ML estimates for materials that may not exist

| Crystal | Space group | System | Functional | Remark | Result |
|---|---|---|---|---|---|
| amorphous Ga–Sb–Se (52 at.% Ga, 32 at.% Sb and 16 at.% Se) | - | - | an ML model of a learned potential | - | volumetric mass density 5.17 g/cm^3 |
| AuCuTaTi(210) surface | P4mm, No. 99 | - | ML-r2SCAN meta-GGA | - | γ_surf 2.15 J m⁻² |
| Cs5P5Se12 | I-4m2, No. 119 | for T = 300 K | ML-r2SCAN+rVV10 | - | lattice thermal conductivity without isotope scattering 0.295 W/(m K) |
| InAlTe3 | P61, No. 169 | - | ML-r2SCAN+rVV10, quasi-harmonic to first order | - | r2SCAN-calculated average linear thermal expansivity at T = 300 K 9.2 ppm/K |
| Ca4TeS3(001) surface | P-421m, No. 113 | - | ML-r2SCAN+rVV10 | - | ionization potential (IP) 5.25 eV |
| Hg0.625Zn0.1875Cd0.1875S0.125Se0.875/In0.125Ga0.875Sb on Al0.5625Ga0.4375Sb(001) | - | - | ML-HSE06+SOC | this method failed a lab check | barrier height for holes going from Hg0.625Zn0.1875Cd0.1875S0.125Se0.875 to In0.125Ga0.875Sb -0.85 eV |
| V12Co28Ge18W | Im-3m, No. 229 | - | ML-r2SCAN, quasi-harmonic to first order | - | r2SCAN-calculated average linear thermal expansivity at T = 300 K 9.6 ppm/K |
| AgTbO2(20-1) surface | C2/m, No. 12 | - | ML-r2SCAN meta-GGA | - | γ_surf 0.81 J m⁻² |
| In3Ag2La | Immm, No. 71 | - | ML-r2SCAN meta-GGA | - | incompressibility 67 GPa |
| ScNi2Ga/Si (001) | - | - | ML-r2SCAN with HSE06 band edges | this method failed a lab check | Schottky barrier height for electrons 0.23 eV |
| Ta5PaSr3O18 | P321, No. 150 | - | ML-r2SCAN meta-GGA | - | static relative permittivity 23.0 |
| Mo4YNa5O16 | I41/a, No. 88 | for T = 300 K | ML-r2SCAN meta-GGA | - | lattice thermal conductivity without isotope scattering 1.18 W/(m K) |